# Machine-learning estimates for known or invented materials

Cu3MnO4 (P21/c) | ML-DFT (r2SCAN) | electron effective mass m* 2.69 m₀
Y2Pd2Si (Immm) | ML-r2SCAN+rVV10 | bulk modulus K 111 GPa